Learned estimates of DFT results for real and hypothetical materials (not first-principles results):

crystal  symmetry  system  functional  remark  result
a-S48Ge38Ga14  -  -  ML-r2SCAN+D3  a learned potential made the glass  formation energy E_f -0.28 eV/atom
In0.75Ga0.25As0.8125P0.1875/Hg0.125Zn0.375Cd0.5Te on CdTe(001)  -  -  ML-HSE06 + spin-orbit coupling  this method failed a lab check  ΔE_c (second layer relative to the first layer) 1.03 eV
GaN channel with an amorphous Zn0.9Ga0.1O1.05 dielectric  -  -  ML-r2SCAN with hybrid band edges  a learned potential made the glass; this method failed a lab check  conduction band discontinuity (insulator relative to the semiconductor) -0.58 eV
BaSO4  I41/amd  -  ML-r²SCAN  -  hole effective mass m_h* 4.4 m0
CsTbTe2O8 (01-12)  R-3  from the bulk band edges  ML-HSE06  4f levels left out  valence band maximum below the vacuum level 8.41 eV
tetragonal Nb5Se4(100)/rock-salt CdO(100)  -  -  ML-r2SCAN+rVV10 with HSE06 band edges  this method failed a lab check  electron barrier height -0.88 eV
ZnSi8S  R3m  -  ML-r²SCAN  -  hole effective mass m_h* 0.39 m0
Al2AuTi  P4/mmm  -  ML-r²SCAN  -  ω_p 4.52 eV